Estimates for ideal, clean interfaces

With ML-estimated r2SCAN+rVV10, we obtain for Zn(0001)/Ta₂N(0001) a work of separation per unit area of 3.47 J m-2.

Calculations on NdSe(100)/TaN(101̄0) [P6̄m2] with ML-estimated r2SCAN+rVV10 yield a work of separation per unit area of 2 J m-2.

Calculations on I4/m Nb4N5(100) on Fm-3m LaS(100) with ML-estimated r2SCAN+rVV10 yield a work of separation per unit area of 1.87 J m-2.

With ML-estimated r2SCAN+rVV10, we obtain for Ta(110) deposited on BaWO₄(001) (scheelite structure) (remark: this method failed a lab check: a work of adhesion's change between two substrates) an interface separation energy of 1.68 J m-2.

With ML-estimated r2SCAN+rVV10, we obtain for Pnma PdSi(111) on P21/m Ir4Si5(100) a work of separation per unit area of 2.68 J m-2.

With ML-estimated r2SCAN+rVV10, we obtain for Al(110)/SrF₂(110) (remark: this method failed a lab check: work of separation) a work of separation per unit area of 0.62 J m-2.

Calculations on Au(100)/trigonal La₂O₃(0001) with ML-estimated r2SCAN+rVV10 (remark: this method failed a lab check: work of separation) yield a work of separation per unit area of 0.82 J m-2.

Calculations on K(110) on MgO(001) (rock salt structure) with ML-estimated r2SCAN+rVV10 (remark: this method failed a lab check: a work of adhesion's change between two substrates) yield an interface separation energy of 0.23 J m-2.

With ML-estimated r2SCAN+rVV10, we obtain for Zr₂Ni(101)/Zr₂N₂S(0001) (remark: this method failed a lab check: work of separation) a work of separation per unit area of 2.92 J m-2.

With ML-estimated r2SCAN+rVV10, we obtain for NiB(010)/HfTe₂(0001) a work of separation per unit area of 0.67 J m-2.

Calculations on P-6m2 MoP(10-11) on I41/a SrZnF4(101) with ML-estimated r2SCAN+rVV10 (remark: this method failed a lab check: work of separation) yield a work of separation per unit area of 1.12 J m-2.

Calculations on Fm-3m Rh(110) on P63/mmc Ti3Al(0001) with ML-estimated r2SCAN+rVV10 yield a work of separation per unit area of 5.74 J m-2.

With ML-estimated r2SCAN+rVV10, we obtain for LaRh₂(100)/C-type Pr₂O₃(100) (remark: this method failed a lab check: work of separation) a work of separation per unit area of 2 J m-2.

With ML-estimated r2SCAN+rVV10, we obtain for ZrSi(010)/Si(100) (remark: this method failed a lab check: work of separation) a work of separation per unit area of 3.32 J m-2.

Calculations on NdMg₂(100)/Al(100) with ML-estimated r2SCAN+rVV10 yield a work of separation per unit area of 2.09 J m-2.

Calculations on Pd(111) deposited on PbO(001) (litharge structure) with ML-estimated r2SCAN+rVV10 (remark: this method failed a lab check: a work of adhesion's change between two substrates) yield an interface separation energy of 1.32 J m-2.